Estimates for ideal, clean interfaces

bcc Mo(110)/trigonal SrZn2P2(0001) by ML-r2SCAN+rVV10 (remark: this method failed a lab check: work of separation) => work of separation 2.52 J m⁻²
cubic LaRh2(110)/half-Heusler YNiSb(110) by ML-r2SCAN+rVV10 (remark: this method failed a lab check: work of separation) => work of separation 2.52 J m⁻²
tetragonal Nb4N5(100)/spinel ZnAl2S4(100) by ML-r2SCAN+rVV10 (remark: this method failed a lab check: work of separation) => work of separation 1.33 J m⁻²
P63/mmc Ru(10-11) on Pm-3m NdCd(110) by ML-r2SCAN+rVV10 => work of separation 3.7 J m⁻²
tetragonal TaTe4(110)/tetragonal BAsO4(100) by ML-r2SCAN+rVV10 (remark: this method failed a lab check: work of separation) => work of separation 0.25 J m⁻²
film of Ce(111) on LiTaO3(11−20) by ML-r2SCAN+rVV10 (remark: this method failed a lab check: a work of adhesion's change between two substrates) => work of separation 1.98 J m⁻²
I4/mcm Co2B(101) on C2/c BiVO4(110) by ML-r2SCAN+rVV10 (remark: this method failed a lab check: work of separation) => work of separation 1.28 J m⁻²
α-AlAsO4(01-12)/cubic CaO(100) by ML-r2SCAN+rVV10 => work of separation 1.3 J m⁻²
hexagonal Ba4Ta2O9(10-10)/rhombohedral CuInO2(11-20) by ML-r2SCAN+rVV10 => work of separation 0.77 J m⁻²
film of NiAl(110) on NaF(110) by ML-r2SCAN+rVV10 (remark: this method failed a lab check: a work of adhesion's change between two substrates) => work of separation 0.7 J m⁻²
rhombohedral KErS2(10-14)/rhombohedral RbSmS2(10-14) by ML-r2SCAN+rVV10 => work of separation 1.04 J m⁻²
rhombohedral Ti2O3(01-12)/ZrSi2-type HfGe2(001) by ML-r2SCAN+rVV10 => work of separation 1.57 J m⁻²
P-31c Ti3O(10-10) on P63/mmc Nb2AlC(0001) by ML-r2SCAN+rVV10 => work of separation 4.09 J m⁻²
tetragonal Mo3B2(201)/tetragonal AlInAs2(112) [zincblende (110)] by ML-r2SCAN+rVV10 (remark: this method failed a lab check: work of separation) => work of separation 2.1 J m⁻²
α-Pa(110)/hexagonal Zr5Al3C(10-10) by ML-r2SCAN+rVV10 => work of separation 3 J m⁻²
cubic LaSe(100)/rock-salt TbN(100) by ML-r2SCAN+rVV10 (remark: this method failed a lab check: work of separation) => work of separation 1.1 J m⁻²
tetragonal Mo5Si3(100)/tetragonal Nb4O5(100) by ML-r2SCAN+rVV10 => work of separation 3.96 J m⁻²
C2/m TiO(20-1) on Cmcm SnSe(010) by ML-r2SCAN+rVV10 (remark: this method failed a lab check: work of separation) => work of separation 1.41 J m⁻²
monoclinic CuNbO3(110)/fluorite CaF2(110) by ML-r2SCAN+rVV10 => work of separation 0.73 J m⁻²
1T-PdTe2(0001)/C40 NbGe2(10-11) by ML-r2SCAN+rVV10 => work of separation 1.55 J m⁻²
Cmcm VB(111) on Fm-3m Al(111) by ML-r2SCAN+rVV10 => work of separation 3.21 J m⁻²
rhombohedral NaYS2(0001)/cubic Tl2PtCl6(111) by ML-r2SCAN+rVV10 => work of separation 0.49 J m⁻²
Fm-3m ScAs(100) on P41212 MgAs4(100) by ML-r2SCAN+rVV10 (remark: this method failed a lab check: work of separation) => work of separation 0.72 J m⁻²
tetragonal MoO2(101)/trigonal ZrS2(0001) by ML-r2SCAN+rVV10 (remark: this method failed a lab check: work of separation) => work of separation 0.61 J m⁻²
fluorite-type NiSi2(111)/trigonal GaPO4(0001) by ML-r2SCAN+rVV10 (remark: this method failed a lab check: work of separation) => work of separation 1.55 J m⁻²
orthorhombic NiFe2O4(100) [spinel (110)]/orthorhombic Ag2SeO4(011) by ML-r2SCAN+rVV10 => work of separation 1.32 J m⁻²
P4/mmm TiAlN2(110) [rock salt (100)] on P-43n Ag3PO4(100) by ML-r2SCAN+rVV10 (remark: this method failed a lab check: work of separation) => work of separation 2.09 J m⁻²
bcc Ta(110)/tetragonal MoO2(101) by ML-r2SCAN+rVV10 => work of separation 4.06 J m⁻²
tetragonal Ti5Si4(001)/tetragonal W5Si3(100) by ML-r2SCAN+rVV10 => work of separation 3.56 J m⁻²
Fm-3m La(100) on Fm-3m LiF(100) by ML-r2SCAN+rVV10 (remark: this method failed a lab check: work of separation) => work of separation 0.3 J m⁻²
orthorhombic PdGe(011)/orthorhombic Sr3As4(010) by ML-r2SCAN+rVV10 (remark: this method failed a lab check: work of separation) => work of separation 1.06 J m⁻²
pyrochlore Bi2Ir2O7(111)/cubic Rb2PtCl6(111) by ML-r2SCAN+rVV10 (remark: this method failed a lab check: work of separation) => work of separation 0.87 J m⁻²